ML-DFT-r2SCAN predicts that the (110) Nb<sub>6</sub>Pd<sub>4</sub>Pt<sub>2</sub>Au<sub>5</sub> surface in Fm-3m, no. 225 has a work function of 4.56 eV.
ML-r2SCAN+rVV10 with HSE06 band edges gives the PtTe<sub>2</sub>(0001)/SrV<sub>2</sub>O<sub>6</sub>(100) interface (remark: this method failed a lab check) an electron barrier of 0.44 eV.
ML-DFT-r2SCAN gives the (10-10) surface of AgGeMg in P-3m1 a surface energy of 0.79 J/m².
ML-DFT-r2SCAN predicts that Mg2TaV3O12 in Amm2 (remark: without LO-TO splitting) has a top optical phonon of 1022 cm⁻¹.
ML-r2SCAN+rVV10 gives MnPS<sub>3</sub>(001) covered by Ba<sub>2</sub>ZnAs<sub>2</sub>(010) (remark: this method failed a lab check) a work of separation of 0.43 J/m².
ML-r2SCAN on a learned potential's paths predicts that Ca<sub>i</sub> diffusion in In<sub>2</sub>Ca<sub>2</sub>Ga in Fdd2, no. 43 (path: the easiest) has a migration barrier of 0.28 eV.
ML-r2SCAN+U gives MgNiPdF<sub>6</sub> in P-31c, no. 163 a mean electron mass of 18.6 electron masses.
ML-DFT-r2SCAN gives amorphous 67.4SiO<sub>2</sub>-16.3Y<sub>2</sub>O<sub>3</sub>-16.3SrO (mol%) (remark: a learned potential made the glass) a static dielectric constant of 8.9.
ML-r2SCAN+rVV10 predicts that Al<sub>7</sub>Ag<sub>7</sub>Bi<sub>2</sub>Te<sub>17</sub> in P-1, no. 2 has a hole mass of 0.94 m_e.
ML-DFT-r2SCAN gives the (10-2) Ba<sub>6</sub>Pt<sub>3</sub>Ag surface in P2<sub>1</sub>/m, no. 11 a work function of 2.39 eV.
ML-DFT-r2SCAN gives Sc<sub>2</sub>FeMo<sub>2</sub>Pt<sub>5</sub>Rh<sub>6</sub> in I4/mmm, no. 139 an energy of formation of -0.57 eV per atom.
ML-r2SCAN+rVV10 predicts that a-P<sub>18</sub>Se<sub>60</sub>Te<sub>22</sub> (remark: a learned potential made the glass) has a density of 4.38 g/cm³.
ML-r2SCAN+rVV10 on a learned potential's paths gives Bi migration by the vacancy mechanism in Ge2Bi5 in P1 (path: the easiest) a migration barrier of 0.43 eV.
ML-DFT-r2SCAN gives Ga<sub>2</sub>Si<sub>2</sub>IrAu in Cmce, no. 64 a mean linear thermal expansion at 300 K of 10.0 ppm/K.
ML-r2SCAN+rVV10 predicts that amorphous Al91Ir9 oxide (remark: a learned potential made the glass) has a formation energy of -3.08 eV/atom.
ML-DFT-r2SCAN predicts that silver gallium sulfide in I-42d, no. 122 has an electronic permittivity of 6.26.